{"formula": "Ba0.5Sr0.5TiO3/Ba0.5Ca0.5Hf0.25Ti0.75O3 on LaScO3(001)", "xc": "an ML model of a dielectric-dependent hybrid+SOC", "remark": "this method failed a lab check", "ΔE_c (Ba₀.₅Ca₀.₅Hf₀.₂₅Ti₀.₇₅O₃ relative to Ba₀.₅Sr₀.₅TiO₃) [eV]": 0.04}